Predictions of a model fitted to DFT for known or invented materials (not first-principles results):

Compound; Symmetry; Case; Method; Remark; (0/-1) defect level above the top of the valence band [eV]
CuGaS2; Pna21; S on Ga's site; ML-HSE06 hybrid DFT; further charges may be stable; 0.84
α-MgSO4; -; nitrogen-on-oxygen substitution (N_O); ML-HSE06 hybrid DFT; further charges may be stable; 3.02
BiB3O6; P21/c; Pb on Bi's site; ML-HSE06 hybrid DFT; further charges may be stable; 0.91
NbAlO4; C2/m; interstitial hydrogen atom (H_i); ML-HSE06 hybrid DFT; further charges may be stable; 4.82
Ca2PtSnO6; P21/c; O vacancy; ML-HSE06 hybrid DFT; further charges may be stable; 2.49
YBiSr2O6; P2_1/c; strontium on the yttrium site (Sr_Y); ML-HSE06 hybrid DFT; further charges may be stable; 0.81
In2ZnO4; Fd-3m; copper-on-zinc substitution (Cu_Zn); ML-HSE06 hybrid DFT; further charges may be stable; 2.64
PdLa2BaO5; P4/mbm; niobium-on-oxygen substitution (Nb_O); ML-DD-RSH-CAM; further charges may be stable; 3.33
Zn3Sr12Ba6Sb5P9; P2/c; cesium-on-barium substitution (Cs_Ba); ML-r²SCAN+rVV10 with HSE06 band edges; further charges may be stable; 0.10
AgZnGaS3; Cm; Ag on Zn's site; ML-HSE06 hybrid DFT; further charges may be stable; 0.26
Cu3PS4; I-42m; copper on the sulfur site (Cu_S); ML-DD-RSH-CAM; further charges may be stable; 1.73
BeCdTe2; I-42d; magnesium-on-cadmium substitution (Mg_Cd); ML-HSE06 hybrid DFT; further charges may be stable; 2.64
LiTbSe2; R-3m; V on Tb's site; ML-r²SCAN+rVV10 with HSE06 band edges; "further charges may be stable; 4f levels left out"; 1.28
Pb2Ba4O7F2; P2_1/c; dysprosium-on-barium substitution (Dy_Ba); ML-r²SCAN with HSE06 band edges; "further charges may be stable; 4f levels left out"; 2.27
Ga2CaO4; P2_1/m; magnesium-on-gallium substitution (Mg_Ga); ML-HSE06 hybrid DFT; further charges may be stable; 0.61
Ga2SrAs2; P2/m; germanium-on-arsenic substitution (Ge_As); ML-HSE06 hybrid DFT; further charges may be stable; 0.00
SrGeAs2O8; C2/m; missing germanium atom (V_Ge); ML-r²SCAN with HSE06 band edges; further charges may be stable; 2.21
ordered Cd0.75Zn0.25Te; P-43m; lithium-on-zinc substitution (Li_Zn); ML-r²SCAN+rVV10 with HSE06 band edges; further charges may be stable; 0.06
CaAl2Te4; P4/nbm; Li on Ca's site; ML-r²SCAN+rVV10 with HSE06 band edges; further charges may be stable; 0.08
ordered Mg0.5Zn0.5Se; I-42d; lithium-on-magnesium substitution (Li_Mg); ML-HSE06 hybrid DFT; further charges may be stable; 0.42
BaGa2Se4; Fddd; Se on Ga's site; ML-r²SCAN+rVV10 with HSE06 band edges; further charges may be stable; 1.39
VScO4; Cmcm; missing vanadium atom (Va_V); ML-r²SCAN with HSE06 band edges; further charges may be stable; 2.60
ordered Hf0.5Zr0.5O2; Cmmm; titanium-on-hafnium substitution (Ti_Hf); ML-r²SCAN with HSE06 band edges; further charges may be stable; 3.88
SnMg2SiP4; I-4; antimony-on-tin substitution (Sb_Sn); ML-DD-RSH-CAM; further charges may be stable; 2.28
BaAg2MgV2O8; P-3; Re on V's site; ML-r²SCAN with HSE06 band edges; further charges may be stable; 3.89
Ga2O3; C2/m; Ca on Ga's site; ML-PBE0; further charges may be stable; 1.23
PdLi2O2; Immm; interstitial hydrogen atom (H_i); ML-r²SCAN with HSE06 band edges; further charges may be stable; 2.51
ordered Sc0.125Ga0.875N; Cm; missing nitrogen atom (V_N); ML-r²SCAN with HSE06 band edges; further charges may be stable; 3.21
Ga6Mg4SiAs8P2; C2; phosphorus on the magnesium site (P_Mg); ML-HSE06 hybrid DFT; further charges may be stable; 1.41
InLiK2As2; Cmce; magnesium-on-indium substitution (Mg_In); ML-r²SCAN+rVV10 with HSE06 band edges; further charges may be stable; 0.12
MgGa2S4; Fddd; Cr on Ga's site; ML-HSE06 hybrid DFT; further charges may be stable; 2.06
SnGa2ZnAs4; I-42m; zinc on the gallium site (Zn_Ga); ML-r²SCAN with HSE06 band edges; further charges may be stable; 0.00